These calculated values have been blurred a little, so none is exact.

We consider Heᵢ diffusion in rutile SnO₂ (neutral), for which the approximate DFT (r2SCAN) upper bound on the 3D migration barrier is 1.7 eV.
The upper bound on the 3D migration barrier for Liᵢ diffusion in wurtzite ZnO (+1 charge state), according to approximate DFT (r2SCAN), is about 0.58 eV.
According to approximate DFT (r2SCAN), the diffusion barrier in the (2 0 -1) plane (upper limit) for Clᵢ diffusion in θ-Al₂O₃ (+1 charge state) equals 2.70 eV.
Applied to Zn-vacancy-assisted migration of Zn-site Sn in wurtzite ZnO (neutral), approximate DFT (r2SCAN) gives the upper bound on the 3D migration barrier as 1.6 eV.
